Machine-learning estimates, not calculations

With ML-HSE06, we obtain for one Si atom in place of a host C atom and the Cl_i defect side by side in 4H-SiC (remark: shallow levels aren't counted) a transition level for +3/+2 relative to the VBM of 0.35 eV. Calculations on Cr migration by the interstitial mechanism in SiGe (F-43m) (ordered zinc-blende, charge +2) with ML-estimated r2SCAN yield a migration barrier of 0.75 eV. With estimated HSE06, we obtain for a strontium atom occupying an yttrium site beside cadmium in place of one yttrium atom in bixbyite Y2O3 a binding energy with pair and constituents neutral of 0.91 eV. Calculations on the Be_Al-Si_Al pair in alpha-Al2O3 with ML-predicted HSE06 yield a binding energy in the neutral charge state of 7.13 eV. With ML-estimated HSE06, we obtain for the Ga interstitial in the +3 charge state in CaF2 (Fm-3m) (fluorite-type) an activation energy for migration of 1.9 eV. Calculations on Be_i with charge +2 in LaAlO3 (rhombohedral) with ML-estimated r2SCAN yield a hopping barrier for long-range diffusion of 1.3 eV. Calculations on the P_Si-W_Si complex in zircon, ZrSiO4 with ML-estimated HSE06 yield a binding energy (positive if they attract) (P_Si(-1) + W_Si(0) → P_Si–W_Si(-1)) of 0.67 eV. With surrogate HSE06, we obtain for a single Ga vacancy and substitutional Ca on the In site side by side in InGaZnO4 (P2/m) (an ordered alloy) (remark: shallow levels aren't counted) an energy of the 0/-1 transition above the valence band top of 1.11 eV. With estimated HSE06, we obtain for a molybdenum atom occupying a cadmium site next to interstitial lithium in zinc-blende CdTe a pair binding energy at total charge +2 of -0.27 eV. Calculations on the 1NN complex of C at a site normally held by Zr with one C atom in an interstitial position in monoclinic ZrO2 (P21/c) with ML-predicted HSE06 (remark: shallow levels aren't counted) yield a 0/-2 level, VBM-referenced of 3.69 eV. Calculations on a nearest-neighbor pair of a chromium atom at an interstitial site and the silicon vacancy in low quartz (SiO2) with ML-predicted HSE06 (remark: shallow levels aren't counted) yield a depth of the -1/-2 level below the CBM of 2.77 eV. With ML-predicted HSE06, we obtain for a single Ag atom replacing Sr and an extra Ni atom between lattice sites side by side in tetragonal SrTiO3 a charge-neutral pair binding energy of 2.99 eV. With ML-estimated HSE06, we obtain for an O atom at an interstitial site beside a Be atom occupying a Si site in silicon (remark: shallow levels aren't counted) a -1/-2 charge-state transition energy above the VBM of 0.34 eV. Calculations on the Li_B-P_N pair in h-BN with estimated HSE06 (remark: shallow levels aren't counted) yield a ε(-1/-2) − E_V of 4.12 eV. With ML-HSE06, we obtain for interstitial Cr next to interstitial Cu in cubic CeO2 (remark: shallow levels aren't counted) a +1/0 thermodynamic level (from VBM) of 3.23 eV. With ML-HSE06, we obtain for a complex of the Mo monovacancy and substitutional Al on the Mo site at nearest-neighbour separation in bulk 2H-MoS2 a reaction energy gain for Al_Mo(-1) + v_Mo(0) → Al_Mo–v_Mo(-1) of 1.16 eV. Calculations on the 1NN complex of a single Ga vacancy with one Y atom in place of a host Ga atom in wurtzite GaN with ML-HSE06 yield a binding energy (positive if they attract) (Y_Ga(0) + v_Ga(0) → Y_Ga–v_Ga(0)) of 0.57 eV. With ML-predicted HSE06, we obtain for Ag occupying one Si site in the first coordination shell of the Fe interstitial in beta-Si3N4 (P63/m) a Fermi-level-dependent binding energy at the valence band's top of 2.05 eV. With surrogate hybrid DFT (HSE06), we obtain for a substitutional vanadium dopant adjacent to a substitutional F dopant in cubic diamond (carbon) (remark: shallow levels aren't counted) a (+/0) level's depth below the conduction band minimum of 3.77 eV. Calculations on Mn substituting for Hf and Sn at a site normally held by Hf on neighbouring sites in monoclinic HfO2 (P21/c) with ML-HSE06 (remark: shallow levels aren't counted) yield a thermodynamic charge transition level (-4/-5) from the valence band of 5.54 eV. Calculations on a cobalt interstitial beside substitutional lithium on the gallium sublattice in β-Ga2O3 with estimated HSE06 yield a fixed-charge binding energy for Li_Ga(0) + Co_i(+2) → Li_Ga–Co_i(+2) of 1.38 eV. Calculations on the 1NN complex of O on the Be sublattice with the Cu interstitial in wurtzite BeO with ML-predicted HSE06 yield a defect-pair binding energy for O_Be(+1) + Cu_i(+2) → O_Be–Cu_i(+3) of -0.79 eV. Calculations on the +3 state of Re interstitial in bixbyite Sc2O3 with ML-estimated HSE06 yield a migration barrier of 2.42 eV. With ML-estimated HSE06, we obtain for a nearest-neighbor pair of a Mg_Sn substitution and silver at a tin site in rutile SnO2 (P42/mnm) a binding energy (attraction positive) for Ag_Sn(+1) + Mg_Sn(0) → Ag_Sn–Mg_Sn(+1) of 1.33 eV.